CaLi2O4Si (I-42m), Li monovacancy (V_Li) / ML-r²SCAN with HSE06 band edges (remark: further charges may be stable) / (0/1−) defect level above the top of the valence band: 1.47 eV
AuFeSc2 (Fm-3m), (310) slab / ML-DFT-r2SCAN / work function Φ: 3.43 eV
amorphous Si79Ba21 oxynitride with 21% N / ML-r²SCAN+rVV10 (remark: a learned potential made the glass) / mass density (ρ): 3.29 g cm⁻³
Ag (001) on top of quartz-structured SiO2 (0001) / ML-r²SCAN+rVV10 with HSE06 band edges / Ec − EF at the interface: 1.93 eV